| compound | symmetry | method | result |
|---|---|---|---|
| LaNiAl4 | Pmma | ML-r²SCAN | ρλ figure of merit along the worst transport axis 23.6 ×10⁻¹⁶ Ω m² |
| Ba2AgPd7 | P-4m2 | ML-r²SCAN | ρ × λ (best axis) 17.4 ×10⁻¹⁶ Ω m² |
| Yb2Ta2TePt11Pb | I4mm | ML-r²SCAN | lightness in the CIE L*a*b* color space 78.6 |
| P213 RuSi(110) on Cmc21 Cs2S3(010) | - | ML-r2SCAN+rVV10 with HSE06 band edges | conduction band offset (RuSi relative to Cs2S3) -0.80 eV |
| Ti2Si | P-62m | ML-r²SCAN | reflectivity for light of wavelength 633 nm 58.1 % |
| Pd2ZrO6 | P-1 | ML-r2SCAN+rVV10 | elastic tensor component C11 259 GPa |
| CoSc4B2O10 | P21/c | ML-r2SCAN+U and PBEsol+U | highest infrared-active longitudinal optical mode frequency 1142 cm⁻¹ |
| Cu2NbO4F | C2 | ML-r²SCAN | mh* along c 5.5 m_e |